# Predictions of a model fitted to DFT for materials that may not exist (not first-principles results)

| Compound | Space group | System | Method | Remark | Result |
|---|---|---|---|---|---|
| cubic Al7 La8 O24 Sc1 | Pm-3m | - | ML-HSE06 | - | electronic permittivity 4.24 |
| monoclinic Ba1 K1 Pu1 Rb2 S6 | P2/m | - | ML-HSE06 | - | predicted band gap 1.65 eV |
| TiCr2/gallium nitride (10-10) interface | - | - | ML-r2SCAN | - | interface energy 0.68 J/m² |
| MgSn3Te4 | Pm-3m | Sn migration by the vacancy mechanism, charge: 2, path: the easiest | ML-HSE06 on a learned potential's paths | - | migration barrier 1.12 eV |
| crystalline Hf3ZrN4/a-ZrO2 | - | - | ML-r2SCAN | a learned potential made the glass | unrelaxed work of separation 2.94 J/m² |
| monoclinic Ca2 Ir2 Mg1 Sn3 | Cm | - | ML-HSE06 | - | predicted band gap 0.00 eV |
| Co30Fe36Nb7P27 metallic glass | - | - | ML-r2SCAN | a learned potential made the glass; the modulus is about 15% above a fully relaxed glass's | Young's modulus 163 GPa |
| monoclinic Bi1 F6 Mo1 | P21/m | (100) surface plane | ML-r2SCAN+U | - | ionization energy 6.68 eV |
| K0.5Ag0.5Ta0.75Nb0.25O3/YInO3 on LaAl0.25In0.75O3(001) | - | - | an ML model of a dielectric-dependent hybrid with spin–orbit coupling | this method failed a lab check | electron barrier from the first layer into the second 1.33 eV |
| Ag on GaN(000-1) | - | - | ML-r2SCAN with HSE06 band edges | this method failed a lab check | electron barrier 2.51 eV |
| a-Sr0.34Y0.31Si0.3Ti0.05OxNy (N/(N+O) = 0.25) | - | - | an ML model of a learned potential | - | density 4.19 g/cm³ |
| tetragonal Bi1 Ca4 In1 | P4/mmm | - | ML-r2SCAN | - | shear modulus 20.9 GPa |
| CdNi4O8 | R-3m | Cd migration by the vacancy mechanism, charge: 2, path: the easiest | ML-r2SCAN+U on a learned potential's paths | - | migration barrier 0.76 eV |
| Hg0.3125Zn0.5Mg0.1875Se/In0.625Ga0.375P on GaSb(001) | - | - | ML-HSE06 with spin–orbit coupling | this method failed a lab check | hole barrier from the first layer into the second -0.40 eV |
| hexagonal C1 Nb1 Si1 Ta1 | P63mc | (10-10) surface plane | ML-r2SCAN | - | surface energy 2.12 J/m2 |
| tetragonal silver gallium sulfide (101) deposited on cubic barium oxide (100) | - | - | ML-r2SCAN+rVV10 with HSE06 band edges | - | valence offset (film less substrate) -0.42 eV |